Surrogate-model predictions for materials that may not exist (not calculations):

Q: What does ML-r²SCAN give for the (010) surface of Mg2ZnS3 (Cc) (from the bulk band edges)?
A: The ionization potential (IP) is 6.6 eV.

Task: estimate the ML-r²SCAN+rVV10 result for the (1 0 1) surface of As2CdSi (P-42c, No. 112) (from the bulk band edges).
Answer: ionization potential (IP) 4.7 eV

Task: estimate the ML-HSE result for the (0 0 1) surface of GaMgO4Sc (P2/m, No. 10) (from the bulk band edges).
Answer: ionization potential (IP) 7.8 eV

Task: estimate the ML-HSE result for the (001) surface of TaNiO4 (P21/c) (from the bulk band edges).
Answer: ionization potential (IP) 7.9 eV

Task: estimate the ML-HSE result for the (1 0 1) surface of Cu2PbSe4Si (I-42m, No. 121) (from the bulk band edges).
Answer: ionization potential (IP) 5.0 eV

Q: What does ML-HSE give for the (010) surface of B2O3 (C2/m) (from the bulk band edges)?
A: The ionization potential (IP) is 9.0 eV.

Task: estimate the ML-r²SCAN result for the (1 1 -1) surface of Ba3Cu2Gd2O10Pt (C2/m, No. 12) (from the bulk band edges).
Answer: ionization potential (IP) 3.8 eV

Task: estimate the ML-HSE result for the (1 1 3) surface of O6PbRa2Ti (P4mm, No. 99) (from the bulk band edges).
Answer: ionization potential (IP) 6.0 eV

Q: What does ML-HSE give for the (0 1 0) surface of BiO7RbTa2 (Pmc21, No. 26) (from the bulk band edges)?
A: The ionization potential (IP) is 6.0 eV.

Task: estimate the ML-r²SCAN result for the (1 0 -1) surface of O16SiZr7 (P1, No. 1) (from the bulk band edges).
Answer: ionization potential (IP) 6.6 eV

Q: What does ML-HSE give for the (1 1 -1) surface of GeNTe (C2/m, No. 12) (from the bulk band edges)?
A: The ionization potential (IP) is 4.4 eV.

Task: estimate the ML-HSE result for the (1 3 1) surface of B-type O3Tb2 (from the bulk band edges) (remark: 4f levels left out).
Answer: ionization potential (IP) 6.7 eV

Q: What does ML-r²SCAN+rVV10 give for the (0 0 1) surface of BeMg3Te4 (I-42m, No. 121) (from the bulk band edges)?
A: The ionization potential (IP) is 6.6 eV.

Q: What does ML-r²SCAN+rVV10 give for the (0 0 1) surface of AsPSiSr (I212121, No. 24) (from the bulk band edges)?
A: The ionization potential (IP) is 4.7 eV.

Task: estimate the ML-r²SCAN+rVV10 result for the (0 0 1) surface of Bi4S13V2 (P-1, No. 2) (from the bulk band edges).
Answer: ionization potential (IP) 5.1 eV

Task: estimate the ML-HSE result for the (1 0 0) surface of CsMnO7P2 (P21/c, No. 14) (from the bulk band edges).
Answer: ionization potential (IP) 8.6 eV

Q: What does ML-r²SCAN give for the (1 1 0) surface of ordered Ge0.5Si0.5 (F-43m, No. 216) (from the bulk band edges)?
A: The ionization potential (IP) is 5.0 eV.

Task: estimate the ML-HSE result for the (100) surface of TaFeSb (F-43m) (from the bulk band edges).
Answer: ionization potential (IP) 4.4 eV

Q: What does ML-r²SCAN+U give for the (0001) surface of B6Ba2CdO12 (R-3, No. 148) (from the bulk band edges)?
A: The ionization potential (IP) is 5.7 eV.

Q: What does ML-HSE give for the (0 0 1) surface of C13H6F5NO2 (P-1, No. 2) (from the bulk band edges)?
A: The ionization potential (IP) is 6.4 eV.

Q: What does ML-HSE give for the (10-10) surface of HfO6Th2 (P-3m1, No. 164) (from the bulk band edges)?
A: The ionization potential (IP) is 6.3 eV.

Task: estimate the ML-r²SCAN result for the (10-2) surface of C15H17NO (P21) (from the bulk band edges).
Answer: ionization potential (IP) 5.3 eV

Task: estimate the ML-r²SCAN result for the (0 0 1) surface of B2ClNdO4 (P4/mmm, No. 123) (from the bulk band edges) (remark: 4f levels left out).
Answer: ionization potential (IP) 8.2 eV

Task: estimate the ML-r²SCAN result for the (10-11) surface of Bi2O3 (P-3m1) (from the bulk band edges).
Answer: ionization potential (IP) 5.0 eV